Estimates for ideal, clean interfaces

LaNi2(100) (Fd-3m)/LaRh(010) (Cmcm) interface by ML-predicted r²SCAN+rVV10 → W_sep 1.87 J/m²
I4/mmm Ba2ZrS4(001) on F-43m GaAs(100) by ML-predicted r²SCAN+rVV10 → W_sep 0.62 J/m²
MnIr(101) (P4/mmm)/ScRh3(100) (Pm-3m) interface by ML-predicted r²SCAN+rVV10 → W_sep 4.62 J/m²
ThN(100) (Fm-3m)/NdCd(110) (Pm-3m) interface by ML-predicted r²SCAN+rVV10 → W_sep 1.8 J/m²
V3B4(001) (Immm)/Cr2AlC(10-10) (P63/mmc) interface by ML-predicted r²SCAN+rVV10 → W_sep 3.72 J/m²
LiGa(110) (Fd-3m)/HoNiSb(110) (F-43m) interface by ML-predicted r²SCAN+rVV10 (remark: this method failed a lab check: work of separation) → W_sep 1.95 J/m²
LaLuO3(100) (Pnma)/MgAl2O4(110) (Fd-3m) interface by ML-predicted r²SCAN+rVV10 → W_sep 2.75 J/m²
MgPd(111) (Pm-3m)/In2Ge2O7(010) (C2/m) interface by ML-predicted r²SCAN+rVV10 (remark: this method failed a lab check: work of separation) → W_sep 2.58 J/m²
Al(110) (Fm-3m)/CuBr(110) (F-43m) interface by ML-predicted r²SCAN+rVV10 (remark: this method failed a lab check: work of separation) → W_sep 1 J/m²
P42/mnm TiO2(100) on Pnma LaYO3(100) by ML-predicted r²SCAN+rVV10 → W_sep 1.34 J/m²
Rh2P(100) (Fm-3m)/SrSnO3(101) (Pnma) interface by ML-predicted r²SCAN+rVV10 (remark: this method failed a lab check: work of separation) → W_sep 2.96 J/m²
I41md NbAs(001) on P63/mcm Ti5Si3(10-10) by ML-predicted r²SCAN+rVV10 → W_sep 4.49 J/m²
PdSi(011) (Pnma)/Rb2PtS2(001) (Immm) interface by ML-predicted r²SCAN+rVV10 (remark: this method failed a lab check: work of separation) → W_sep 0.5 J/m²
Co(0001) (P63/mmc)/ZrIr3(111) (Pm-3m) interface by ML-predicted r²SCAN+rVV10 → W_sep 4.47 J/m²
Al(111) on C(0001) (graphite structure) by ML-predicted r²SCAN+rVV10 (remark: this method failed its lab check) → W_sep 0.22 J/m²
Pb(100) (Fm-3m)/AlP(110) (F-43m) interface by ML-predicted r²SCAN+rVV10 (remark: this method failed a lab check: work of separation) → W_sep 0.65 J/m²
Cu3Au(111) (Pm-3m)/Sr2Si(010) (Pnma) interface by ML-predicted r²SCAN+rVV10 (remark: this method failed a lab check: work of separation) → W_sep 2.01 J/m²
ErAs(100) (Fm-3m)/Ni3P(110) (I-4) interface by ML-predicted r²SCAN+rVV10 → W_sep 1.98 J/m²
Hf3AlN(001) (Cmcm)/AlNbO4(001) (C2/m) interface by ML-predicted r²SCAN+rVV10 (remark: this method failed a lab check: work of separation) → W_sep 1.75 J/m²
Pt3Ge(101) (I4/mcm)/ScAl3N4(010) (Cm) [wurtzite (11-20)] interface by ML-predicted r²SCAN+rVV10 (remark: this method failed a lab check: work of separation) → W_sep 2.4 J/m²
Ti3Al(10-10) (P63/mmc)/Sn(101) (I41/amd) interface by ML-predicted r²SCAN+rVV10 → W_sep 2.98 J/m²
NbSb2(20-1) (C2/m)/As(0001) (R-3m) interface by ML-predicted r²SCAN+rVV10 → W_sep 0.59 J/m²
RbTbSe2(10-11) (R-3m)/SrZn2As2(10-11) (P-3m1) interface by ML-predicted r²SCAN+rVV10 → W_sep 0.54 J/m²
Mo(100) (Im-3m)/VP(10-10) (P63/mmc) interface by ML-predicted r²SCAN+rVV10 → W_sep 3.92 J/m²